Neural-network predictions for possibly hypothetical materials:

a-Ge–Te–Se (52 at.% Ge, 18 at.% Te and 30 at.% Se); ML-r2SCAN+rVV10 (remark: a learned potential made the glass); Young's modulus: 31.5 GPa